Surrogate-model predictions

| compound | theory | ideal work of separation [J/m²] |
|---|---|---|
| rhombohedral NiS(112̄0) on a fcc Ag(111) substrate | ML-r2SCAN+rVV10 | 1.43 |
| Pm-3m PrCd(110) on Fm-3m Pt(111) | ML-r2SCAN+rVV10 | 4 |